ML estimates for possibly hypothetical materials (not first-principles results)

Q: What does ML-r2SCAN+rVV10 with HSE06 band edges give for 1L-ZrS2/Au(110) (remark: this method failed a lab check)?
A: The Schottky barrier height for electrons is 0.33 eV.

Q: What does ML-r2SCAN+rVV10 with HSE06 band edges give for P-3m1 SnS2(0001) on F-43m InP(110)?
A: The valence band offset of SnS2 with respect to InP is -1.48 eV.

Task: estimate the ML-r2SCAN meta-GGA result for crystalline Cu3ZrC4 on amorphous HfO2 (remark: a learned potential made the glass).
Answer: unrelaxed work of separation 1.90 J/m2

Task: estimate the ML-r2SCAN+rVV10 result for the AgMg(110)/MgTiO3(10−14) interface (remark: this method failed a lab check).
Answer: work of separation 1.05 J/m2